ML WSi2N4/TaSe2 was studied in ML-r2SCAN+rVV10 with HSE06 band edges (remark: this method failed a lab check), where its n-type barrier height equals 2.3 eV.
Within ML-r2SCAN+rVV10 with HSE06 band edges, monolayer MoSe2 on WSi2(110) (remark: this method failed a lab check) is found to have an n-type barrier height of 0.6 eV.